Estimated by a model fitted to DFT

Formula; Symmetry; Case; Functional; Migration barrier [eV]
C; #227; vacancy-mediated Mn diffusion on the C sublattice, diamond-cubic, charge state 0; estimated DFT-HSE06; 7.65
Cu; -; vacancy-mediated Br diffusion on the Cu sublattice; ML-predicted DFT-r2SCAN; 0.81